LaYGa2O6 (Ibca), temperature: 300; ML-DFT (r2SCAN); κL (avg., isotopically pure, 300 K, r2SCAN-BTE): 2.91 W m⁻¹ K⁻¹